These calculated values have been blurred a little, so none is exact

HfSiO4 [I41/amd], Si on Hf's site next to a vacancy of Hf; approximate HSE06; pairing energy (neutral pair from neutral constituents, positive means attraction) 1.81 eV
4H-SiC [P63mc], Ge on Si's site next to interstitial C; approximate HSE06; pairing energy ((Ge_{Si}-C_{i})^{2-} formed from Ge_{Si}^{0} + C_{i}^{2-}, positive means attraction) 0.1 eV